# Values estimated by a neural network

ML-r2SCAN+rVV10 run on W(110) on NaCl(001) (rock salt structure) (remark: this method failed a lab check) finished: work of separation = 0.42 J/m²
ML-r2SCAN+rVV10 run on TiN(001) on top of TiC(001) (remark: this method failed a lab check) finished: work of separation = 1.51 J/m²
ML-r2SCAN+rVV10 run on K(110) on top of W2C(111) (remark: this method failed a lab check) finished: work of separation = 1.20 J/m²
ML-r2SCAN+rVV10 run on Cu(111) on ZrO2(101) (tetragonal zirconia structure) (remark: this method failed a lab check) finished: work of separation = 0.92 J/m²
ML-r2SCAN+rVV10 run on Co(0001) on top of Ta2Si(101) (remark: this method failed a lab check) finished: work of separation = 4.47 J/m²
ML-r2SCAN+rVV10 run on Li(110) on top of Ru-terminated RuSi(111) (remark: this method failed a lab check) finished: work of separation = 2.37 J/m²
ML-r2SCAN+rVV10 run on Ir(111) on Nb2O5(111) (B-type pentoxide structure) (remark: this method failed a lab check) finished: work of separation = 1.20 J/m²
ML-r2SCAN+rVV10 run on Fe(110) on N-ended Ti3AlN(111) (antiperovskite structure) (remark: this method failed a lab check) finished: work of separation = 4.22 J/m²
ML-r2SCAN+rVV10 run on Pd(001) on top of TaB(111) (remark: this method failed a lab check) finished: work of separation = 4.75 J/m²
ML-r2SCAN+rVV10 run on K(110) on top of AlPO4(10−12) (remark: this method failed a lab check) finished: work of separation = 0.52 J/m²
ML-r2SCAN+rVV10 run on Na(110) on top of KBr(001) (remark: this method failed a lab check) finished: work of separation = 0.19 J/m²
ML-r2SCAN+rVV10 run on Ni(001) on Si-ended CoSi(111) (FeSi structure) (remark: this method failed a lab check) finished: work of separation = 4.23 J/m²